| formula | space group | theory | result |
|---|---|---|---|
| Ba₂RuH₆ | Fm3̄m | ML-HSE06 hybrid DFT | high-frequency dielectric constant ε_∞ 4.02 |
| Sc2Cr3Ag21P7S40 | Pmn21 | ML-r2SCAN meta-GGA | ε_∞ (r2SCAN) 7.16 |
| Li₂AlNb₂VO₁₀ | Pm3̄m | ML-HSE06 hybrid DFT | high-frequency dielectric constant ε_∞ 4.14 |
| Rb₂P₂S₆ | Immm | ML-r2SCAN meta-GGA | ε_∞ (r2SCAN) 3.73 |
| NaScO₂ | R3̄m | ML-HSE06 hybrid DFT | high-frequency dielectric constant ε_∞ 3.35 |
| Dy₃Bi₅O₁₂ | I4̄3m | ML-HSE06 hybrid DFT | high-frequency dielectric constant ε_∞ 4.60 |
| C₇H₈O₃S | P2₁2₁2₁ | ML-r2SCAN meta-GGA | high-frequency dielectric constant ε_∞ 2.74 |
| ordered CdTe₀.₅Se₀.₂₅S₀.₂₅ | Cc | ML-r²SCAN and r²SCAN+rVV10 | high-frequency dielectric constant ε_∞ 6.93 |
| FrBrF₄ | Immm | ML-HSE06 hybrid DFT | high-frequency dielectric constant ε_∞ 2.37 |
| Ca2AcSi2BiO10 | R3 | ML-r2SCAN meta-GGA | high-frequency dielectric constant ε_∞ 3.69 |
| MgNi₃O₄ | P4̄3m | ML-HSE06 hybrid DFT | high-frequency dielectric constant ε_∞ 4.28 |
| SrMnO₂Br | Cmcm | ML-HSE06, on the structure from r²SCAN+U | high-frequency dielectric constant ε_∞ 3.43 |
| K₂NaSc₃Se₆ | I4̄2d | ML-r2SCAN meta-GGA | high-frequency dielectric constant ε_∞ 5.89 |
| C₃₂H₂₆O₂ | P1̄ | ML-r2SCAN meta-GGA | high-frequency dielectric constant ε_∞ 3.22 |
| SbB₂S₄ | P4/nnc | ML-r2SCAN meta-GGA | high-frequency dielectric constant ε_∞ 7.41 |
| RaIBrO₆ | P1 | ML-r2SCAN meta-GGA | ε_∞ (r2SCAN) 3.22 |
| Mg₂Be₃CdSe₆ | P1 | ML-r²SCANh | high-frequency dielectric constant ε_∞ 5.17 |
| Be3NiO4 | Imm2 | ML-r2SCAN meta-GGA | high-frequency dielectric constant ε_∞ 3.88 |
| K₂HfS₃ | Cmcm | ML-r²SCAN0 | high-frequency dielectric constant ε_∞ 3.80 |
| BaCuLaSe₃ | Cmcm | ML-r2SCAN meta-GGA | high-frequency dielectric constant ε_∞ 6.49 |
| NaBS2 | P21 | ML-HSE06 hybrid DFT | high-frequency dielectric constant ε_∞ 3.74 |
| Na₁₅HfIn₃Te₉I₃ | P1 | ML-r²SCAN and r²SCAN+rVV10 | high-frequency dielectric constant ε_∞ 5.30 |
| RhAsO | Pca21 | ML-HSE06 hybrid DFT | high-frequency dielectric constant ε_∞ 12.3 |
| Ni3Al2MoO9 | P-3m1 | ML-HSE06 hybrid DFT | high-frequency dielectric constant ε_∞ 5.02 |
| NaAg3Ru2O6 | P-62m | ML-PBEsol+U | high-frequency dielectric constant ε_∞ 10.7 |
| BaYCuS₃ | Cmcm | ML-PBEsol+U, on the structure from r²SCAN+rVV10 | high-frequency dielectric constant ε_∞ 6.51 |
| ZnScAlTeSe₃ | P1 | ML-HSE06 hybrid DFT | high-frequency dielectric constant ε_∞ 6.33 |
| YbAl(BO3)2 | R-3 | ML-PBE0 | high-frequency dielectric constant ε_∞ 3.08 |
| orthorhombic LiInSe₂ | - | ML-r2SCAN meta-GGA | ε_∞ (r2SCAN) 5.25 |
| K₂S₂O₅ | P3̄m1 | ML-r2SCAN meta-GGA | high-frequency dielectric constant ε_∞ 2.39 |
| BaCo₄RhO₇ | P1 | ML-HSE06 hybrid DFT | high-frequency dielectric constant ε_∞ 5.41 |
| Na2Sr3In6Te8Se6 | C2 | ML-r²SCAN and r²SCAN+rVV10 | high-frequency dielectric constant ε_∞ 6.78 |